# Estimates from a network trained on simulations for real and hypothetical materials (not simulated directly)

ML-r2SCAN meta-GGA predicts that the CdNi–a-HfSiO4 interface (remark: a learned potential made the glass; this method failed a lab check) has a Φm,eff of 4.03 eV. ML-r2SCAN+rVV10 gives a neutral antimony vacancy (VSb) in monoclinic Ca2Sb2Te5 (space group P21/c, #14) (Sb-rich) a ΔEf of 1.56 eV.